Within ML-r²SCAN with HSE06's shift, a-S-In (20 at.% In, balance S) (remark: a learned potential made the glass; this method failed a lab check) is found to have a predicted optical gap E_opt from Tauc extrapolation of 1.9 eV.
Within ML-r2SCAN, diamond(110) covered by Hf2Ni is found to have an interfacial energy of 2.9 J m⁻².
A Ti-on-Cu substitution in CuZrBa6Sb9O7 in Cc was studied in ML-HSE06 (remark: further charges may be stable), where its trap level E_t − E_v (0/−1) equals 1.0 eV.
Ti2PbBaS6 in F-43m was studied in ML-r²SCANh, where its ε_s equals 146.
A neutral Ca vacancy in Ca4TiZn3 in Pmmn (Ca-rich) was studied in ML-r2SCAN, where its formation energy E_f equals 1.4 eV.
Within ML-r²SCAN+rVV10, amorphous aluminum boron silicon barium oxynitride (B/(Al+B+Si+Ba) = 0.26, Si/(Al+B+Si+Ba) = 0.11, Ba/(Al+B+Si+Ba) = 0.07, N/(N+O) = 0.49) (remark: a learned potential made the glass) is found to have an E-modulus of 136 GPa.
Within ML-r2SCAN, Ta2AcBiO8 in I-4 is found to have a bulk modulus B_0 of 113 GPa.
Within ML-GW (G0W0@r²SCAN), RbSr4(BO3)3 in Ama2 is found to have a predicted band gap E_g of 7.3 eV.